Estimated by a model fitted to DFT

compound	space group	case	functional	result
ZnO	P63mc	vanadium migration by the interstitial mechanism, wurtzite, charge +5	estimated HSE06 hybrid DFT	migration barrier 1.6 eV
Si	Fd-3m	vacancy-mediated Lu diffusion, diamond-cubic, on Si's site, paired with a vacancy of Si, charge 0	estimated HSE06	hopping barrier for long-range diffusion 2.73 eV